According to ML-r2SCAN with HSE06 band edges, a substitutional sulfur impurity at the phosphorus site (S_P) in Sr3P14 [P2_1/c, monoclinic] (remark: further charges may be stable) has a (0/-1) thermodynamic transition level above the valence band edge of 1.78 eV.